* rhombohedral BiSbS₃ (space group R3m): ML-r²SCAN+rVV10 (remark: without LO-TO splitting) top optical phonon 280 cm⁻¹
* cubic Y₄ZrPd (space group F4̄3m): ML-r2SCAN (remark: without LO-TO splitting) top optical phonon 181 cm⁻¹
* orthorhombic Mg₄InIr₂O₁₀ (space group Aea2): ML-r2SCAN (remark: without LO-TO splitting) top optical phonon 722 cm⁻¹
* trigonal LiAg₂NbSe₄ (space group P3̄): ML-r²SCAN+rVV10 (remark: without LO-TO splitting) top optical phonon 352 cm⁻¹
* orthorhombic Na₄SrBr₆ (space group Cmcm): ML-r²SCAN+rVV10 (remark: without LO-TO splitting) top optical phonon 197 cm⁻¹
* LaRuPtAl (space group F-43m): ML-r2SCAN (remark: without LO-TO splitting) top optical phonon 243 cm⁻¹
* Hf2N2IBr (space group P21/m): ML-r2SCAN (remark: without LO-TO splitting) top optical phonon 696 cm⁻¹
* monoclinic Zr₃PN₂F₃ (space group Cm): ML-r2SCAN (remark: without LO-TO splitting) top optical phonon 702 cm⁻¹
* orthorhombic Ca₇Ta₂Bi₁₄O₃₃ (space group Pna2₁): ML-PBE0 (remark: without LO-TO splitting) top optical phonon 797 cm⁻¹
* monoclinic CaMgGa₂B₂P₈H₃₂ (space group C2/m): ML-r²SCAN+rVV10 (remark: without LO-TO splitting) top optical phonon 2840 cm⁻¹
* rhombohedral Ba₁₀Na₃FeMo₃O₂₀ (space group R3̄c): ML-r²SCAN+U (remark: without LO-TO splitting) top optical phonon 696 cm⁻¹
* trigonal Mg₁₇Al₁₆Co₃O₃₀ (space group P3̄m1): ML-r²SCAN+U (remark: without LO-TO splitting) top optical phonon 776 cm⁻¹
* rhombohedral Ag₃Bi₃MnS₈ (space group R3̄m): ML-r²SCAN+rVV10 (remark: without LO-TO splitting) top optical phonon 278 cm⁻¹
* trigonal UTl₈SeS₅ (space group P3̄): ML-r²SCAN+rVV10 (remark: without LO-TO splitting) top optical phonon 262 cm⁻¹
* orthorhombic SRO: ML-r2SCAN (remark: without LO-TO splitting) top optical phonon 649 cm⁻¹
* tetragonal RbNaEuNbO₅ (space group P4/nmm): ML-r2SCAN (remark: without LO-TO splitting) top optical phonon 812 cm⁻¹
* Rh3Br2 (space group C2/m): ML-r2SCAN (remark: without LO-TO splitting) top optical phonon 257 cm⁻¹
* Tb2Eu2Cr2O13 (space group P-1): ML-r²SCAN+U (remark: without LO-TO splitting) top optical phonon 1024 cm⁻¹
* rhombohedral Li₂Ca₃Sn₂S₄Se₂ (space group R3̄m): ML-r²SCAN+rVV10 (remark: without LO-TO splitting) top optical phonon 364 cm⁻¹
* tetragonal Ba₃Ta₂MoO₉ (space group I4/mmm): ML-r²SCAN+U (remark: without LO-TO splitting) top optical phonon 732 cm⁻¹
* BiPS4 (space group P21): ML-r²SCAN+rVV10 (remark: without LO-TO splitting) top optical phonon 608 cm⁻¹
* cubic CuZnCr₄Se₈ (space group F4̄3m): ML-r2SCAN (remark: without LO-TO splitting) top optical phonon 283 cm⁻¹
* LiPO3 (space group R-3): ML-HSE06 (remark: without LO-TO splitting) top optical phonon 1065 cm⁻¹
* monoclinic CaNi₃O₄ (space group Cm): ML-r2SCAN (remark: without LO-TO splitting) top optical phonon 614 cm⁻¹
* triclinic Mn(PF₆)₂ (space group P1̄): ML-PBEsol+U (remark: without LO-TO splitting) top optical phonon 915 cm⁻¹
* triclinic Hg₂OCl₂ (space group P1̄): ML-r2SCAN (remark: without LO-TO splitting) top optical phonon 638 cm⁻¹
* BiCd2AsO6 (space group Pnma): ML-r2SCAN (remark: without LO-TO splitting) top optical phonon 797 cm⁻¹
* monoclinic BaSr₂CaSe₄ (space group P2/m): ML-r²SCAN+rVV10 (remark: without LO-TO splitting) top optical phonon 198 cm⁻¹
* tetragonal La₂CeSc₆Te₃ (space group I4mm): ML-r²SCAN+rVV10 (remark: without LO-TO splitting) top optical phonon 224 cm⁻¹
* triclinic SrH₂SiAs₄O₁₄ (space group P1̄): ML-r2SCAN (remark: without LO-TO splitting) top optical phonon 3214 cm⁻¹
* tetragonal Hf₈Sc₃Fe₆Ni₁₂As₈ (space group P4₂/mnm): ML-r2SCAN (remark: without LO-TO splitting) top optical phonon 316 cm⁻¹
* triclinic Rb₂GeSe₃ (space group P1̄): ML-r2SCAN (remark: without LO-TO splitting) top optical phonon 320 cm⁻¹